Machine-learning estimates for real and hypothetical materials.

ML-r2SCAN+U and PBEsol+U run on BaY2Te4 (space group C2/m) finished: static dielectric constant = 14.7
ML-r2SCAN run on SrSc2SiO6 (space group Cmc21) finished: static dielectric constant = 12.8